Calculated results with some random noise added

Ti substituting for Hf beside N substituting for O in monoclinic HfO2 was studied in approximate HSE06, where its ε(-1/-2) − E_V equals 4.07 eV.
An O_N substitution next to a vacant nitrogen site in β-Si3N4 was studied in approximate HSE06, where its (+2/0) level measured from the valence band maximum equals 1.78 eV.
He migration by the interstitial mechanism in Al2O3 (C2/m) (θ-phase, charge 0) was studied in approximate r2SCAN, where its migration barrier (along [0 1 0]) equals 1.45 eV.